Predictions of a model fitted to DFT for known or invented materials (not first-principles results):

We ran ML-r2SCAN meta-GGA on La3Zr4TaIn3N12 in P-1 and found that its elastic stiffness C11 is 312 GPa.
When Tb3Si2GeAs3 in Pnma is calculated with ML-r2SCAN meta-GGA, the elastic stiffness C11 is 152 GPa.
When Zr3Mn7Pd3Rh5 in Cmcm is calculated with ML-r2SCAN meta-GGA, the elastic stiffness C11 is 233 GPa.
We ran ML-r2SCAN meta-GGA on La3Mg2Zn5Ag in I-4m2 and found that its elastic stiffness C11 is 85 GPa.
We ran ML-r2SCAN+rVV10 on Sr3GaTe2 in Immm and found that its elastic stiffness C11 is 65 GPa.
When PbNi(SeO3)2 in Cmc2_1 is calculated with ML-r2SCAN+U, the elastic stiffness C11 is 122 GPa.
When ZnGa2Te3S in P1 is calculated with ML-r2SCAN+rVV10, the elastic stiffness C11 is 64 GPa.
We ran ML-r2SCAN meta-GGA on Dy3MnCrB22P3S11 in P-1 and found that its elastic stiffness C11 is 248 GPa.
We ran ML-r2SCAN meta-GGA on Ta3W2Mo3 in Immm and found that its elastic stiffness C11 is 432 GPa.
We ran ML-r2SCAN+rVV10 on Ba2Sc2Bi2Se in I4/mmm and found that its elastic stiffness C11 is 97 GPa.
We ran ML-r2SCAN meta-GGA on Ir2Pd9Pb in P4/mmm and found that its elastic stiffness C11 is 246 GPa.
When Ti2Ga3Ag3O10 in P-1 is calculated with ML-r2SCAN meta-GGA, the elastic stiffness C11 is 209 GPa.